Task: estimate the ML-r2SCAN+rVV10 result for a dilute Ga solute in Bi (space group C2/m).
Answer: solution energy E_sol (elemental solute reference) 0.42 eV

Task: estimate the ML-HSE result for a-Al–Ta–La–O (19.5 at.% Al, 9.7 at.% Ta, 6.9 at.% La and 63.9 at.% O) (remark: a learned potential made the glass).
Answer: estimated Eg (with band tails) 5.21 eV